# Machine-learning estimates for known or invented materials (not simulated directly)

amorphous Ge oxynitride with 37% N by ML-DFT (r2SCAN) (remark: a learned potential made the glass) -> ΔE_form -1.46 eV/atom
non-crystalline 60.1SiO2-25.9Al2O3-14Y2O3 (mol%) by ML-DFT (r2SCAN) (remark: a learned potential made the glass) -> ΔE_form -3.17 eV/atom
non-crystalline As35Si6Se59 by ML-r2SCAN+D3 (remark: a learned potential made the glass) -> ΔE_form -0.09 eV/atom
non-crystalline Sb6Si4Te57Se33 by ML-r2SCAN+D3 (remark: a learned potential made the glass) -> ΔE_form 0.02 eV/atom
amorphous Ta42Si43Mg15 oxide by ML-DFT (r2SCAN) (remark: a learned potential made the glass) -> ΔE_form -2.94 eV/atom
non-crystalline 81.7SiO2-11.8La2O3-6.5Al2O3 (mol%) by ML-DFT (r2SCAN) (remark: a learned potential made the glass) -> ΔE_form -3.11 eV/atom
non-crystalline Sb19Ga13S68 by ML-r2SCAN+D3 (remark: a learned potential made the glass) -> ΔE_form -0.27 eV/atom
amorphous Al51Ga49 oxynitride with 30% N by ML-DFT (r2SCAN) (remark: a learned potential made the glass) -> ΔE_form -2.14 eV/atom
non-crystalline Sb21Ga5Se61Te13 by ML-r2SCAN+D3 (remark: a learned potential made the glass) -> ΔE_form -0.12 eV/atom
amorphous Ge22Se19Te27Si32 by ML-r2SCAN+D3 (remark: a learned potential made the glass) -> ΔE_form -0.04 eV/atom
non-crystalline Si38Te52Se10 by ML-r2SCAN+D3 (remark: a learned potential made the glass) -> ΔE_form -0.05 eV/atom
amorphous Si78Al22 oxynitride with 14% N by ML-DFT (r2SCAN) (remark: a learned potential made the glass) -> ΔE_form -2.63 eV/atom